A fitted model's guesses for materials that may not exist (not calculations).

ML-DFT-r2SCAN predicts that Hf<sub>5</sub>IrSb<sub>2</sub> [I4/mcm, No. 140] has an elastic constant (C11) of 217 GPa.

ML-DFT-r2SCAN gives F<sub>6</sub>PdRa [R-3, No. 148] an elastic constant (C11) of 68 GPa.

ML-DFT-r2SCAN gives SrZrNi10 [Pmmm] an elastic constant (C11) of 248 GPa.

ML-r²SCAN+rVV10 gives Ga<sub>2</sub>O<sub>3</sub>Sn<sub>2</sub> [P2/m, No. 10] an elastic constant (C11) of 122 GPa.

ML-r²SCAN+rVV10 gives AsBa<sub>2</sub>LaSe<sub>4</sub> [P2/m, No. 10] an elastic constant (C11) of 74 GPa.

ML-DFT-r2SCAN predicts that Cu<sub>3</sub>PtRh<sub>2</sub>Y<sub>3</sub> [P1, No. 1] has an elastic constant (C11) of 163 GPa.

ML-DFT-r2SCAN predicts that La2Sr3Cu9As7 [P-6] has an elastic constant (C11) of 145 GPa.

ML-DFT-r2SCAN predicts that iridium sesquiselenide [R-3c, No. 167] has an elastic constant (C11) of 248 GPa.

ML-DFT-r2SCAN gives Ni7Ir3 [C2/m] an elastic constant (C11) of 389 GPa.

ML-r²SCAN+U gives F<sub>4</sub>NiZn [Cmmm, No. 65] an elastic constant (C11) of 232 GPa.

ML-DFT-r2SCAN predicts that Al<sub>2</sub>In<sub>3</sub>Sn<sub>3</sub>Sr<sub>4</sub> [Cm, No. 8] has an elastic constant (C11) of 65 GPa.

ML-DFT-r2SCAN gives Au<sub>6</sub>IrNb [Cmmm, No. 65] an elastic constant (C11) of 226 GPa.

ML-DFT-r2SCAN gives Li4Mg2Sc2Ga2B2Se13 [Cc] an elastic constant (C11) of 77 GPa.

ML-DFT-r2SCAN predicts that NTa<sub>3</sub> [Pnma, No. 62] has an elastic constant (C11) of 422 GPa.

ML-DFT-r2SCAN predicts that Ca4PdAu [F-43m] has an elastic constant (C11) of 50 GPa.

ML-DFT-r2SCAN predicts that NiPtY<sub>2</sub> [P4/mmm, No. 123] has an elastic constant (C11) of 157 GPa.

ML-r²SCAN+rVV10 predicts that AsFeHgSe [R3m, No. 160] has an elastic constant (C11) of 92 GPa.

ML-DFT-r2SCAN gives GeLa<sub>2</sub>SiTi<sub>2</sub> [P4mm, No. 99] an elastic constant (C11) of 123 GPa.

ML-DFT-r2SCAN gives NiRuSb [Pnma, No. 62] an elastic constant (C11) of 269 GPa.

ML-DFT-r2SCAN gives Ca<sub>5</sub>GdRh<sub>2</sub> [I4/mcm, No. 140] an elastic constant (C11) of 62 GPa.

ML-DFT-r2SCAN predicts that AlNi<sub>2</sub>P [P2<sub>1</sub>/c, No. 14] has an elastic constant (C11) of 263 GPa.

ML-DFT-r2SCAN predicts that Zr2Zn2In [I4/mmm] has an elastic constant (C11) of 165 GPa.

ML-DFT-r2SCAN predicts that La<sub>2</sub>Mg<sub>4</sub>RhZr [Amm2, No. 38] has an elastic constant (C11) of 70 GPa.

ML-r²SCAN+rVV10 predicts that NaSbO2 [Cc] has an elastic constant (C11) of 66 GPa.